Estimates for ideal, clean interfaces

crystal & functional & remark & result \\
\hline
NbIr3(100) on top of SmRh(100) & ML-predicted r2SCAN+rVV10 & - & work of separation per unit area 5.1 J m-2 \\
Ce(111) on PbF2(110) (fluorite structure) & ML-predicted r2SCAN+rVV10 & this method failed a lab check: a work of adhesion's change between two substrates & interface separation energy 2.2 J m-2 \\
P6/mmm NbAu2(10-11) on P63mc CdSe(10-10) & ML-predicted r2SCAN+rVV10 & this method failed a lab check: work of separation & work of separation per unit area 1.3 J m-2 \\
Cmcm TaB(001) on Fm-3m ThSe(100) & ML-predicted r2SCAN+rVV10 & - & work of separation per unit area 2.8 J m-2 \\
TaP(101) on top of Sr2NI(10-14) & ML-predicted r2SCAN+rVV10 & this method failed a lab check: work of separation & work of separation per unit area 1 J m-2 \\
CuSe2(001) on top of Cu2CdSiS4(010) & ML-predicted r2SCAN+rVV10 & this method failed a lab check: work of separation & work of separation per unit area 0.6 J m-2 \\
TiSi2(010) [Cmcm] on top of Ni3Sn4(100) & ML-predicted r2SCAN+rVV10 & - & work of separation per unit area 3 J m-2 \\
hexagonal ZnS(10-10) [4H polytype] on top of Xe(111) & ML-predicted r2SCAN+rVV10 & - & work of separation per unit area 0.2 J m-2 \\
YPt3(100) on top of Pd(111) & ML-predicted r2SCAN+rVV10 & - & work of separation per unit area 3.7 J m-2 \\
P21/m Pt6Si5(001) on P-3m1 HfS2(0001) & ML-predicted r2SCAN+rVV10 & this method failed a lab check: work of separation & work of separation per unit area 1.1 J m-2 \\
LaCd(100) on top of CuAl2(101) & ML-predicted r2SCAN+rVV10 & - & work of separation per unit area 2.5 J m-2 \\
Pt(111)/polar orthorhombic hafnia-structured HfO2(110) stack & ML-predicted r2SCAN+rVV10 & this method failed a lab check: a work of adhesion's change between two substrates & interface separation energy 1.7 J m-2 \\